Output of a DFT surrogate for possibly hypothetical materials

ML-r2SCAN+rVV10 run on TeO2(101) with a Ni(001) overlayer (remark: this method failed a lab check) finished: work of separation = 1.49 J/m^2
ML-r2SCAN+rVV10 run on Ta-terminated Ta2N(0001) with a Pd(001) overlayer (remark: this method failed a lab check) finished: work of separation = 5.81 J/m^2
ML-r2SCAN+rVV10 run on CuAu(101) on MoC(10−11) (tungsten carbide structure) (remark: this method failed a lab check) finished: work of separation = 2.92 J/m^2
ML-r2SCAN+rVV10 run on PdCoO2(01−11) with a CoAl(110) overlayer (remark: this method failed a lab check) finished: work of separation = 2.84 J/m^2
ML-r2SCAN+rVV10 run on CaTiO3(100) with a Mg(0001) overlayer (remark: this method failed a lab check) finished: work of separation = 1.10 J/m^2
ML-r2SCAN+rVV10 run on Mo-terminated MoC(0001) with a Ba(110) overlayer (remark: this method failed a lab check) finished: work of separation = 1.81 J/m^2
ML-r2SCAN+rVV10 run on Sr-terminated SrSnO3(010) with a K(110) overlayer (remark: this method failed a lab check) finished: work of separation = 0.49 J/m^2
ML-r2SCAN+rVV10 run on TaN-terminated Ta2N(11−21) with a Ni(111) overlayer (remark: this method failed a lab check) finished: work of separation = 4.44 J/m^2
ML-r2SCAN+rVV10 run on PtCoO2(11−20) with a Ti(0001) overlayer (remark: this method failed a lab check) finished: work of separation = 5.46 J/m^2
ML-r2SCAN+rVV10 run on NbN(001) with a TiAl(101) overlayer (remark: this method failed a lab check) finished: work of separation = 2.59 J/m^2
ML-r2SCAN+rVV10 run on KBr(110) with a Pt3Sn(111) overlayer (remark: this method failed a lab check) finished: work of separation = 0.48 J/m^2
ML-r2SCAN+rVV10 run on rutile-structured TiO2(110) with a Be(0001) overlayer (remark: this method failed a lab check) finished: work of separation = 1.31 J/m^2
ML-r2SCAN+rVV10 run on NaF(110) with a Pt3Sn(111) overlayer (remark: this method failed a lab check) finished: work of separation = 0.65 J/m^2
ML-r2SCAN+rVV10 run on TiO2-terminated BaTiO3(001) with a Nb(110) overlayer (remark: this method failed a lab check) finished: work of separation = 2.96 J/m^2
ML-r2SCAN+rVV10 run on Ba(110) on Ga2O3(100) (β-gallia structure) (remark: this method failed a lab check) finished: work of separation = 1.25 J/m^2
ML-r2SCAN+rVV10 run on Al3Sc(111) on OsB2(110) (ruthenium diboride structure) (remark: this method failed a lab check) finished: work of separation = 3.27 J/m^2